Machine-learning estimates, not calculations

Task: estimate the ML-estimated HSE06 result for Cu at an interstitial site and a single O atom replacing C side by side in cubic diamond (C) (remark: shallow levels aren't counted).
Answer: +1/0 thermodynamic level below the CBM 3.24 eV